Machine-learning estimates, not calculations

At the ML-estimated r2SCAN+rVV10 level, a B2 SmRh(110)/quartz-type AlAsO₄(101̄2) junction (remark: this method failed a lab check: work of separation) shows a work of separation W_sep of 2.9 J/m^2.
According to ML-estimated r2SCAN+rVV10, I4/m Ti4O5(001) on P-4m2 HgCdTe2(001) [zincblende (100)] (remark: this method failed a lab check: work of separation) has a work of separation W_sep of 0.9 J/m^2.
At the ML-estimated r2SCAN+rVV10 level, Pd(111) on a MoSi-ended Mo₃Si(001) (A15 type) substrate (remark: this method has passed no lab check, and failed one on pairs that react) shows a work of separation W_sep of 4.6 J/m^2.
At the ML-estimated r2SCAN+rVV10 level, a tetragonal Pt₂Si(101)/CsCl-type TiRe(110) junction shows a work of separation W_sep of 4.1 J/m^2.
At the ML-estimated r2SCAN+rVV10 level, Fm-3m Fe3Si(100) on Cmc21 Ca3Ti2O7(100) (remark: this method failed a lab check: work of separation) shows a work of separation W_sep of 1.6 J/m^2.
According to ML-estimated r2SCAN+rVV10, a tetragonal FePd(001)/trigonal HfTe₂(0001) junction has a work of separation W_sep of 1.4 J/m^2.
According to ML-estimated r2SCAN+rVV10, a cubic ScNiSb(110)/half-Heusler DyNiSb(110) junction has a work of separation W_sep of 2.8 J/m^2.
At the ML-estimated r2SCAN+rVV10 level, Fm-3m TbTe(100) on P6/mmm NdGa2(0001) shows a work of separation W_sep of 1.6 J/m^2.
At the ML-estimated r2SCAN+rVV10 level, a cubic Pd₃Sn(100)/orthorhombic YGe₃(010) junction shows a work of separation W_sep of 4 J/m^2.
According to ML-estimated r2SCAN+rVV10, a tetragonal TaAs(001)/tetragonal TaMoN(001) junction has a work of separation W_sep of 3 J/m^2.
According to ML-estimated r2SCAN+rVV10, Fm-3m NaCl(110) on Fm-3m RbBr(110) has a work of separation W_sep of 0.4 J/m^2.
According to ML-estimated r2SCAN+rVV10, Fd-3m LaRu2(110) on P-43m Cu3NbS4(110) (remark: this method failed a lab check: work of separation) has a work of separation W_sep of 2.7 J/m^2.
According to ML-estimated r2SCAN+rVV10, a body-centered cubic Mo(110)/tetragonal ZrS(001) junction has a work of separation W_sep of 2.5 J/m^2.
At the ML-estimated r2SCAN+rVV10 level, a rhombohedral GeSb₂Te₄(0001)/hexagonal Li₃P(101̄0) junction shows a work of separation W_sep of 0.4 J/m^2.
According to ML-estimated r2SCAN+rVV10, a cubic Ta₃Al₂C(110)/monoclinic MgWO₄(110) junction (remark: this method failed a lab check: work of separation) has a work of separation W_sep of 1.7 J/m^2.
At the ML-estimated r2SCAN+rVV10 level, a CaCu5-type ThIr₅(0001)/L12 VRh₃(100) junction shows a work of separation W_sep of 5.8 J/m^2.
According to ML-estimated r2SCAN+rVV10, a hexagonal Mg(101̄0)/tetragonal AgAlSe₂(103) junction (remark: this method failed a lab check: work of separation) has a work of separation W_sep of 1.2 J/m^2.
At the ML-estimated r2SCAN+rVV10 level, a tetragonal AgYTe₂(100)/monoclinic ScTaO₄(010) junction shows a work of separation W_sep of 0.2 J/m^2.
At the ML-estimated r2SCAN+rVV10 level, a tetragonal CoPt(101)/orthorhombic Pd₂B(101) junction shows a work of separation W_sep of 3.3 J/m^2.
At the ML-estimated r2SCAN+rVV10 level, Ce(001) on a MoB(112) (α-MoB type) substrate (remark: this method has passed no lab check, and failed one on pairs that react) shows a work of separation W_sep of 3.4 J/m^2.
At the ML-estimated r2SCAN+rVV10 level, Pm-3m TiRu(110) on Pm-3m Sc3InN(111) shows a work of separation W_sep of 3.7 J/m^2.
At the ML-estimated r2SCAN+rVV10 level, an inverse perovskite Ti₃AlN(100)/tetragonal Co₂B(211) junction shows a work of separation W_sep of 4.2 J/m^2.
At the ML-estimated r2SCAN+rVV10 level, a body-centered cubic V(110)/hexagonal BeO(112̄0) junction (remark: this method failed a lab check: work of separation) shows a work of separation W_sep of 1.5 J/m^2.
According to ML-estimated r2SCAN+rVV10, a hexagonal TaS₂(0001)/orthorhombic SiS₂(010) junction (remark: this method failed a lab check: work of separation) has a work of separation W_sep of 0.2 J/m^2.
According to ML-estimated r2SCAN+rVV10, a cubic Si(100)/cubic CoCr₂O₄(100) junction has a work of separation W_sep of 3.1 J/m^2.
According to ML-estimated r2SCAN+rVV10, an orthorhombic Nb₃B₄(101)/monoclinic Sc₂Si₂O₇(110) junction (remark: this method failed a lab check: work of separation) has a work of separation W_sep of 1.7 J/m^2.
According to ML-estimated r2SCAN+rVV10, a cubic AuZn(111)/cubic PtAl(111) junction has a work of separation W_sep of 2.9 J/m^2.
At the ML-estimated r2SCAN+rVV10 level, a tetragonal BaZrN₂(001)/tetragonal InGaP₂(001) [zincblende (100)] junction shows a work of separation W_sep of 1.4 J/m^2.
According to ML-estimated r2SCAN+rVV10, P63/m Nb3Te4(10-10) on Fm-3m InTe(110) has a work of separation W_sep of 1 J/m^2.
At the ML-estimated r2SCAN+rVV10 level, R-3m LiPb(01-12) on P63/mmc Be(10-10) shows a work of separation W_sep of 1.6 J/m^2.
According to ML-estimated r2SCAN+rVV10, a hexagonal WC(101̄1)/face-centered cubic Rh(111) junction has a work of separation W_sep of 5 J/m^2.
At the ML-estimated r2SCAN+rVV10 level, a face-centered cubic Pb(111)/body-centered cubic W(100) junction shows a work of separation W_sep of 3 J/m^2.